According to ML-r²SCAN, the a-SiO$_{2}$/a-HfO$_{2}$ heterostructure with a ternary oxide interlayer of 75 cation% Nd and 25 cation% Ta (remark: a learned potential made the glass; this method failed a lab check; the HfO2 is largely crystalline) has a threshold shift of -0.43 V. At the ML-r²SCAN+rVV10 level, C5H10N2O6 [P21] shows a bulk modulus of 21 GPa. According to ML-r²SCAN, WZn3 [I4/mmm] has a bulk modulus of 162 GPa. According to ML-r²SCAN+rVV10 with HSE06 band edges, a W (110) contact to monolayer BiOCl (remark: this method failed a lab check) has an electron barrier of -0.4 eV. According to ML-r²SCAN, Sr2Ca5UAl6SO18 [P-1] has a mean lattice thermal conductivity with one isotope of each element at 300 K by the Boltzmann equation in r2SCAN of 2.4 W/(m K). According to ML-r²SCAN, a dilute Hf impurity in technetium [P6$_{3}$/mmc] has a heat of solution from its element of -0.2 eV. According to ML-r²SCAN, SiO$_{2}$-MgO-Y$_{2}$O$_{3}$ glass (molar ratio 62.2:35.7:2) (remark: a learned potential made the glass) has an estimated gap with tail states of 4.4 eV. At the ML-PBE0 level, LiTb(SeO$_{4}$)$_{2}$ [I-4] shows an electronic permittivity of 3.1.